PdIn on a Si(111) substrate
functional: ML-r²SCAN with HSE06 band edges
remark: this method failed a lab check
electron barrier: 0.67 eV

PbY2N (R-3m, rhombohedral)
functional: ML-r2SCAN
formation energy: -1.28 eV per atom

MoErGe (Cmcm, orthorhombic)
functional: ML-r2SCAN
plasma frequency: 3.53 eV

PdZrBa2Se6 (Pc, monoclinic)
functional: ML-r2SCAN
electronic permittivity by r2SCAN: 13.7

HfO2 (Pbca, orthorhombic), gold atom occupying a hafnium lattice site
functional: ML-r²SCAN with HSE06 band edges
remark: further charges may be stable
transition level above valence band (0/-1): 1.81 eV

a-Se-Ge-Te-Ga (30 at.% Ge, 11 at.% Te and 10 at.% Ga, balance Se)
functional: ML-r²SCAN+D3
remark: a learned potential made the glass
formation energy: -0.23 eV/atom

Y2Te3 (011) (Immm, orthorhombic), from the bulk band edges
functional: ML-HSE06
ionization potential: 5.66 eV

TiN(100) contact to single-layer PdSe2
functional: ML-r²SCAN+rVV10 with HSE06 band edges
remark: this method failed a lab check
electron barrier: 0.66 eV

RuYGe (Pnma, orthorhombic)
functional: ML-r2SCAN
resistivity at 300 K: 77 μΩ cm

Ca2Ba2ClF7 (P2_1/m, monoclinic)
functional: ML-HSE06, on the structure from r²SCAN
electronic permittivity in HSE06: 2.33

amorphous Na33Sn26W24Zn17 oxide
functional: ML-r²SCAN+rVV10
remark: a learned potential made the glass
formation energy: -1.99 eV/atom

La3Sc2O8 (P-1, triclinic)
functional: ML-PBEsol+U
static dielectric constant: 24.6